The numbers that follow are not calculations or measurements: all are machine-learned estimates of what the specified method would give. Some random noise has been added.

For the interfacial work of separation (both surfaces relaxed, impurity retained by the one that binds it more strongly) of osmium (0001) on rutile-type titanium dioxide (100) with 11.8 atoms/nm² of H trapped beneath the film (remark: not checked against measurements), ML-predicted r2SCAN yields about 0.2 J/m2.
Density functional theory with ML-predicted r2SCAN puts the work of adhesion (energy per area to part the interface into relaxed surfaces, leaving the impurity where the energy is lower) for the tungsten (110)/Hf-terminated strontium hafnate (101) stack with 10.5 B atoms per square nanometre between the layers (remark: not checked against measurements) at 1.09 J/m2.
Based on ML-predicted r2SCAN, the relaxed separation work for nickel disilicide (110) coated with gallium (010), with 3.9 atoms of F per square nanometre at the boundary (remark: not checked against measurements) is estimated at 0.97 J/m2.
At the ML-predicted r2SCAN level, the film-substrate work of separation (including relaxation, with the impurity remaining on the surface where it is more stable) for tantalum(V) nitride (110) covered first with 1.2e15 atoms/cm² of O and then with platinum (111) (remark: not checked against measurements) is about 0.6 J/m2.
[ML-predicted r²SCAN+rVV10] The relaxed work of separation for corundum-type alumina (11-20) coated with copper (111), with a sheet density of 1.2e15 O atoms per cm² at the boundary (remark: this method failed a lab check: a work of adhesion's change between two substrates) is 1.20 J/m2.
The ML-predicted r2SCAN data give the relaxed film-substrate work of separation for nickel (111) on barium fluoride (111) with an amount of S equivalent to 0.46 ML trapped beneath the film (remark: not checked against measurements) as 0.2 J/m2.
For gold (111) deposited over H at an areal density of 9.2 nm^-2 on tungsten trioxide (001) (remark: not checked against measurements), the ML-predicted r2SCAN relaxed work of separation is 0.3 J/m2.
